Surrogate-model predictions

compound; theory; remark; work of separation [J/m2]
fcc Th(110)/cubic AlAs(110) junction; estimated r2SCAN+rVV10; this method failed a lab check: work of separation; 1.95
Pu2C3-type Y₂C₃(110)/tetragonal TiAl(001) junction; estimated r2SCAN+rVV10; -; 2.63